1. Ag2HgSiSeTe3 in Cm, #8, neutral V_Se, at the Se-rich extreme: ML-HSE06 formation energy 1.7 eV
2. MgLa2O4 in Fd-3m, #227, neutral V_O, at the O-rich extreme: ML-r²SCAN formation energy 6.4 eV
3. NiIn10S10 in Pbam, #55, neutral V_S, at the S-rich extreme: ML-r²SCAN formation energy 2.0 eV
4. Ca3Si9B36C in R3m, #160, neutral V_Si, at the Si-rich extreme: ML-r²SCAN formation energy 4.2 eV